triclinic C₁₄H₁₈Cl₂O₃Se (space group P-1) by ML-hybrid DFT (HSE06) → predicted E_gap 4.36 eV
orthorhombic LaAlMoO₆ (space group Pna2₁) by ML-r2SCAN+U → G 83 GPa
tetragonal CaAlN (space group P4/nmm), Ca_Al–Al_Ca double antisite, charge: 0 by ML-DFT (r2SCAN) → close anti-site pair energy 3.20 eV
rhombohedral Ra₈NSe₃O₃ (space group R-3m) by ML-hybrid DFT (HSE06) → predicted E_gap 0.00 eV
Ru/ZnO (000-1) Schottky contact by ML-DFT (r2SCAN) → interfacial energy 2.44 J/m^2
hexagonal Ba₃Sr₃P₂N₂ (space group P6₃/mmc) by ML-r2SCAN+rVV10 → bulk elastic modulus 48.9 GPa
amorphous tantalum calcium zirconium boron oxide (Ta₀.₆₂Ca₀.₁₇Zr₀.₁₂B₀.₀₉O₂.₀₉₅) by ML-DFT (r2SCAN) (remark: a learned potential made the glass) → ε_s 17.1
orthorhombic Bi₄Se₃ (space group Pnnm) by ML-DFT (r2SCAN) → bulk elastic modulus 22.5 GPa
rhombohedral Ba₂SrWO₆ (space group R-3), europium incorporated on the barium sublattice by ML-r2SCAN with HSE06 band edges (remark: further charges may be stable) → (1+/0) level relative to the valence band maximum 2.82 eV
SbF4 (space group P21/c) by ML-r2SCAN+rVV10 → G 14.9 GPa
tetragonal ZrV₄N₄ (310) surface (space group I4/m) by an ML model of the study of adsorption in HSE06 (starting from r2SCAN's structures) → energy of hydrogen adsorption with the Heyd–Scuseria–Ernzerhof (HSE06) functional -0.66 eV
amorphous silicon titanium scandium oxide (Si₀.₇₁Ti₀.₁₉Sc₀.₁O₁.₉₅) by ML-hybrid DFT (HSE06) (remark: a learned potential made the glass) → predicted band gap E_g including band-tail states 4.77 eV
Y2WC2 (space group P42/mnm) by ML-DFT-PBEsol → bulk elastic modulus 154 GPa
monoclinic KSbP₂Se₆ (space group P2₁) by ML-DFT (r2SCAN) → r2SCAN electronic dielectric constant 6.78
amorphous Zr42Cu58 by ML-DFT (r2SCAN) (remark: a learned potential made the glass) → mass density 7.58 g cm⁻³
monoclinic Li₂InAlTe₄ (space group Pc) by ML-r2SCAN+rVV10 → ΔE_f -0.77 eV/atom
monoclinic ScPaSe₄ (space group C2/m) by ML-r2SCAN+D4 → bulk elastic modulus 27.9 GPa
bilayer AgC2Se2O6F6 by ML-r2SCAN+rVV10 (remark: this method failed a lab check) → work of adhesion 0.195 J/m^2
monoclinic Ga₂SnBi₂ (space group C2/m) by ML-r2SCAN+rVV10 → Drude plasma frequency 7.20 eV
Ti3RhC (space group Cmcm) by ML-DFT (r2SCAN) → predicted E_gap 0.00 eV
amorphous Ti-doped SnO₂ (9 cation % Ti) by ML-DFT (r2SCAN) (remark: a learned potential made the glass) → ε_s 15.3
P4/mmm TaRu(101) on R-3m RbLuSe2(10-14) by ML-r2SCAN+rVV10 (remark: this method failed a lab check) → interfacial work of separation 1.37 J/m^2
triclinic Zr₄MnAgPb₂IO₁₅ (space group P1) by ML-r2SCAN+U → predicted E_gap 0.62 eV
trigonal RuTi₂O₆ (space group P-31m) by ML-HSE06, on the structure from B3LYP → ion-clamped dielectric constant from the HSE06 hybrid functional 8.0